Estimates, from a fitted model

For each compound: ML-estimated band gap [eV]; ML-estimated high-frequency dielectric constant; ML-estimated volume modulus [gigapascals]; ML-estimated formation enthalpy [eV/atom]; ML-estimated atomic volume Ω [Å³ per atom]
Rb1.94Cs0.06ZrCl4Br2: 3.78, 3.00, 13.7, -2.1, 31.1
CdGe0.6Sn0.4O3: 3.33, 3.77, 147, -1.7, 12.35
O8 P2 S1 Zn1: 6.95, 2.67, 43.4, -2.1, 12.43
Li0.5K0.5FeO2 (Fm-3m, No. 225): 2.35, 3.75, 76, -1.9, 13.23
ZnSn(ScO3)2: 4.57, 3.96, 176, -2.9, 11.43
Ca1 O6 Pd1 Se1: 2.17, 4.54, 110, -1.4, 12.08
F12 Na1 Pr1 Zr2: 8.07, 2.13, 39.8, -4.0, 15.29
MnRhS3: 0.90, 12.9, 89, -0.71, 16.99
Br1 Hg3 I1 S2: 2.33, 5.5, 23.5, -0.39, 28.8
MgSrCu2Se4: 1.18, 7.8, 51, -1.0, 22.3
Zr0.85Hf0.15Se2: 1.03, 9.7, 36.3, -1.5, 25.0
Cd1 Rb2 Si1 Te4: 1.87, 5.8, 17.3, -0.73, 35.5
Ca1 Cu1 F1 Se1: 2.92, 5.3, 73, -2.2, 16.76
LiSc(IO3)4: 4.43, 4.02, 33.6, -1.0, 14.51
La1 Li1 Mg1 P2: 1.48, 8.5, 60, -1.2, 21.6
La0.8Fe1.2S3 (Ia-3, No. 206): 0.63, 9.0, 61, -1.4, 20.9
Si0.9P0.1: 1.10, 12.0, 89, -0.09, 19.67
S4 V1 Y1: 1.56, 7.0, 58, -1.4, 22.0
Mg1 Sb1 (Pbca, No. 61): 0.78, 14.7, 42.0, -0.37, 27.2
Zn0.6Mg0.4SiO3: 6.68, 2.86, 122, -2.9, 10.48
AgZn3In0.9Ga0.1S5: 2.56, 5.4, 64, -0.8, 21.3
Cd4 In5 O12 Rb1: 2.61, 4.12, 132, -1.7, 14.00
Hg2Zn0.94Co0.06Te3: 0.41, 11.2, 44.1, -0.27, 31.6
NaSn0.5Ge0.5P: 1.14, 8.7, 37.8, -0.35, 24.0